Surrogate-model predictions

formula, method, remark, result
Fe (110) bonded to B-terminated Mo2B (001), estimated r2SCAN+rVV10, "this method has passed no lab check, and failed one on pairs that react", reversible work per unit area to separate the interface into two free surfaces 4.7 J/m²
bcc Ta (110) deposited on anti-PbCl2-type Cs2S (100), estimated r2SCAN+rVV10, this method failed a lab check: work of separation, work per unit area to separate the interface into two free surfaces 0.4 J/m²